These calculated values have been blurred a little, so none is exact

β-Ga2O3, Be(Ga)–V(Ga) center | approximate HSE06 (remark: Be_Ga–v_Ga(+1) can rearrange into a lower defect; a lower state of Be_Ga–v_Ga(+1) may be missing; Be_Ga–v_Ga(0) can rearrange into a lower defect; Be_Ga–v_Ga can rearrange into a lower defect) | donor level (+/0) below Ec 3.05 eV
4H-SiC, Sc(Si)–F(i) center | approximate HSE06 | donor level (+/0) below Ec 2.94 eV
corundum (Al2O3), C(O)–V(O) center | approximate HSE06 (remark: the host may rearrange around C_O–v_O(+8); C_O–v_O(+8) may not be converged; C_O–v_O(+6) can rearrange into a lower defect; the host may rearrange around C_O–v_O(+6); C_O–v_O(+6) may not be converged) | transition level (8+/6+) below Ec 7.94 eV
m-ZrO2, Mg(Zr)–Ti(Zr) center | approximate HSE06 (remark: the host may rearrange around Mg_Zr–Ti_Zr(+2); the host may rearrange around Mg_Zr–Ti_Zr(+1)) | double donor level (2+/+) below Ec 4.83 eV